Mg3Si2O5Cl4 (I-4m2)
functional: ML-r²SCAN+U
estimated V(∂Eg^dir/∂V): -3.59 eV

nickel(001) on vanadium carbide (110)
functional: ML-r²SCAN+rVV10
interfacial separation: 1.54 Å